Predictions of a model fitted to DFT for possibly hypothetical materials.

Compound; Space group; Case; Theory; Remark; Result
GaN (0001) covered by CuZn; -; -; ML-r2SCAN with HSE06 band edges; this method failed a lab check; electron barrier 1.12 eV
InxGa1−xAs (x = 0.875)/InxAl1−xP (x = 0.75) interface, strained to InP (110); -; -; ML-HSE06 with spin–orbit coupling; this method failed a lab check; hole barrier from the first layer into the second 0.65 eV
Na2AgCeCl8; P-1; -; ML-r2SCAN+rVV10; -; mean electron effective mass 13.6 m_e
SrCe2ZnN4; Cmcm; N self-interstitial, in the growth that favours it most; ML-r2SCAN with HSE06 band edges; further charges may be stable; formation energy with Fermi level in mid gap 2.28 eV
crystalline HfAl on an a-Al2O3 substrate; -; -; ML-r2SCAN meta-GGA; a learned potential made the glass; unrelaxed work of separation 2.92 J/m²
Li2CoSnO4; C2; -; ML-HSE06 hybrid DFT; -; estimated band gap 3.11 eV
AgTc2O6; P42/mnm; -; ML-r2SCAN+U; -; bulk modulus 180 GPa
orthorhombic arsenic; -; dilute Y impurity; ML-r2SCAN+rVV10; -; heat of solution from its element -1.59 eV
InP (001) covered by ErPt2; -; -; ML-r2SCAN meta-GGA; -; interface energy 0.29 J/m²
In0.25Ga0.75As0.375P0.625/InxAl1−xP (x = 0.125) interface, strained to InP (001); -; -; ML-HSE06 with spin–orbit coupling; this method failed a lab check; electron barrier from the first layer into the second -0.01 eV
Fe9Ni (01-15); R-3m; -; ML-r2SCAN meta-GGA; -; surface energy 2.58 J/m2
Na3AlSe3S; P2/m; -; ML-HSEsol; -; electronic permittivity 4.36
Sc2Zr3Ge4 (100); P21/c; -; ML-r2SCAN meta-GGA; -; surface energy 1.40 J/m2
VTc2Sb (110); Fm-3m; -; ML-DFT (PBEsol); -; work function 4.49 eV
Sr6InMn5; Immm; -; ML-r2SCAN meta-GGA; -; formation energy 0.07 eV/atom
CuAu(101) on Ga-ended Ti2GaC(0001) (211 MAX structure); -; -; ML-r2SCAN+rVV10; this method failed a lab check; work of separation 2.70 J/m²
Sr3SnO6; R-3; V(Sr) migration, ion charge: 2, path: the easiest; ML-r2SCAN on a learned potential's paths; -; migration barrier 1.16 eV
GaAs1−xPx (x = 0.4375)/Al0.5625Ga0.4375As0.3125P0.6875 interface, strained to GaAs (001); -; -; ML-HSE06 with spin–orbit coupling; this method failed a lab check; electron barrier from the first layer into the second -0.25 eV
a-(CaO)0.6(SiO2)0.29(MgO)0.11; -; -; ML-r2SCAN+rVV10; a learned potential made the glass; formation energy -3.21 eV/atom
CuAlO2 (01-12) (R-3m)/BP (100) (F-43m) interface; -; -; ML-r2SCAN+rVV10; this method failed a lab check; work of separation 1.39 J/m²
Sb3Zr on an a-ZrO2 substrate, interfacial oxygen 4.5 nm⁻²; -; -; ML-r2SCAN meta-GGA; "a learned potential made the glass; this method failed a lab check"; effective work function 4.30 eV
Tl4NiBr6; R-3c; -; ML-r2SCAN+rVV10; -; estimated band gap 1.81 eV
Ru-doped hcp-Co at 600 K; -; -; ML-r2SCAN meta-GGA; -; free energy of segregation to grain boundaries -0.20 eV
Sn14Ru3I7O10F15; Cccm; -; ML-r2SCAN meta-GGA; -; electronic permittivity 5.17